Surrogate-model predictions

wurtzite GaN, nearest-neighbour pair of a single Si atom replacing Ga and Ta on the Ga sublattice / ML-predicted HSE06 / complex binding energy, Si_Ga(+1) + Ta_Ga(0) → Si_Ga–Ta_Ga(+1): 0.12 eV
4H-SiC (P63mc), In on Si's site next to Pd on Si's site / ML-HSE06 (remark: shallow levels aren't counted) / -1/-2 level, VBM-referenced: 1.6 eV
Si-I, antimony on the silicon site paired with a copper atom at an interstitial site / ML-estimated HSE06 / binding energy with the Fermi level at the valence band's top: -0.4 eV
hexagonal La2O3, vanadium diffusing interstitially, 1+ charge state / surrogate r²SCAN / migration barrier: 1.3 eV
anatase TiO2, F_int carrying total charge -1 / ML-predicted r2SCAN / rate-limiting migration barrier: 0.55 eV
Cu2O (Pn-3m), complex of C at a Cu site and S substituting for O / estimated HSE06 / binding energy of the pair in charge state +1: 0.83 eV
alpha-Al2O3, Te on O's site next to interstitial O / surrogate HSE06 (remark: shallow levels aren't counted) / thermodynamic +1/0 level above the valence band: 2.49 eV
2H-WSe2 (P63/mmc), Na on the W sublattice as a nearest neighbour of the Mg_W substitutional defect / estimated HSE06 / defect-pair binding energy for Mg_W(-1) + Na_W(-1) → Mg_W–Na_W(-2): 1.25 eV
diamond, tin replacing a carbon atom beside a barium atom occupying a carbon site / ML-estimated HSE06 / fixed-charge binding energy for Ba_C(+2) + Sn_C(0) → Ba_C–Sn_C(+2): 3.88 eV
Hf0.5Zr0.5O2 in hafnia's polar orthorhombic form, with Hf and Zr in alternate (001) planes, complex of a Be_Hf substitution and a H_i interstitial / ML-estimated HSE06 / binding energy of the pair in charge state +1: 1.06 eV
α-quartz SiO2 (P3221), F at a site normally held by O in the first coordination shell of one C atom in an interstitial position / estimated HSE06 / energy released by the reaction F_O(+1) + C_i(0) → F_O–C_i(+1): 1.68 eV
β-Ga2O3, Cu on Ga's site next to interstitial Na / surrogate HSE06 / binding energy (positive if they attract) (Cu_Ga(0) + Na_i(+1) → Cu_Ga–Na_i(+1)): 0.37 eV